Formula  Symmetry  System  Method  Ionization potential [eV]
Cs2NaP3O9  R3, rhombohedral  (2-1-13)-oriented surface, from the bulk band edges  ML-HSE  7.9
NbVO4F2  Pna21  (210) surface, from the bulk band edges  ML-r²SCAN  9.2
YLaO3  P63cm, hexagonal  (10-12)-oriented surface, from the bulk band edges  ML-r²SCAN  5.2
Al4HfO8  C2/m, monoclinic  (71-1)-oriented surface, from the bulk band edges  ML-HSE  9.1